Estimates, from a fitted model

# ML-estimated fundamental gap [eV]; ML-estimated modulus of compression [gigapascals]; ML-estimated volume per atom [Å³ per atom]; ML-estimated enthalpy of formation [eV/atom]; ML-estimated relative permittivity
Zn0.9Fe0.1O | 3.3, 142, 11.93, -1.78, 9.3
Al2Si0.4Ge0.6O5 | 7.5, 169, 10.51, -3.09, 7.4
Ba3FeSe4Cl | 1.3, 37.3, 29.8, -1.88, 12.9
Na3MnCaN3 [R-3] | 1.0, 58, 14.96, -0.53, 12.0
Be0.75Cu0.25As2O6 | 3.6, 47.1, 12.49, -1.67, 6.4
Rb2GePd | 1.2, 18.4, 34.7, -0.28, 10.4
Hf2.55Zr0.45N4 | 1.7, 232, 11.13, -1.82, 52
ZrSc2S5 | 1.7, 71, 20.5, -2.05, 22.1